Estimates, from a fitted model

Reminder to self: ML-estimated direct band-gap energy of Hf1 K4 Se4 = 3.8 eV.

Reminder to self: ML-estimated direct band-gap energy of Rb3Na2Tm3Zn2S9 = 3.2 eV.

Reminder to self: ML-estimated direct band-gap energy of Cd4Os4S15 = 1.3 eV.

Reminder to self: ML-estimated direct band-gap energy of TeCO (R3m) = 4.1 eV.